Within ML-r²SCAN+rVV10, Rb7Si2Br8Cl3 [Pm-3m] is found to have a bulk modulus of 17.4 GPa. Within ML-DFT (r2SCAN), orthorhombic W2Ge [Pmma] is found to have a bulk modulus of 247 GPa.